Estimated by a model fitted to DFT

Within ML-estimated HSE06, the complex formed by substitutional S on the C site and substitutional Ge on the C site (SC–GeC) in 4H-SiC is found to have a binding energy (positive if they attract) (Ge_C(0) + S_C(+1) → Ge_C–S_C(+1)) of -0.08 eV.